Values estimated by a neural network

Compound	Space group	Case	Theory	Result
K2Te3	Immm	-	ML-r2SCAN meta-GGA	atomic volume 38.4 Å³/atom
WSi3	P-1	(010) surface, from the bulk band edges	ML-HSE06 hybrid DFT	conduction band minimum below the vacuum level 4.20 eV
Hf5HgPd4	P4/mmm	-	ML-r2SCAN meta-GGA	reflectance at the local minimum of the reflection spectrum 27.2 %
SrSbF7	P-1	300 K	ML-r2SCAN meta-GGA	κL at 100 nm grain size 0.85 W m⁻¹ K⁻¹